ML estimates for real and hypothetical materials:

formula & space group & functional & hole mass [m_e] \\
\hline
CsRbSbBr5 & P-4 & ML-r2SCAN+rVV10 & 2.78 \\